ML-r2SCAN meta-GGA predicts that Au₅Co₈Ge₃Mg₂Mn₂ [R3m] has a plasma frequency of 4.22 eV. ML-r2SCAN+rVV10 predicts that Pd₃Sn (110) deposited on HfO₂ (010) [Pbca] (remark: this method failed a lab check) has a work of separation of 1.63 J/m². ML-r2SCAN meta-GGA predicts that Hf15Sc5N18 [Cmcm] has an estimated band gap of 0.00 eV. ML-r2SCAN+U gives Cs₄FeO₆Pb [Amm2] a bulk modulus of 32.3 GPa. ML-HSE06 hybrid DFT gives Bi3CdO2(BH4)2Br4F [Pm] an estimated band gap of 2.90 eV. ML-HSE06 hybrid DFT gives amorphous As25Te12Sb11S35Se17 (remark: a learned potential made the glass) an estimated gap without tail states of 2.02 eV. ML-r2SCAN meta-GGA predicts that LaMg2Al5Cu4 [P3] has a plasma frequency of 3.87 eV. ML-r2SCAN meta-GGA predicts that AgAs [P2₁3] has a mean linear thermal expansion at 300 K of 17.9 ppm/K.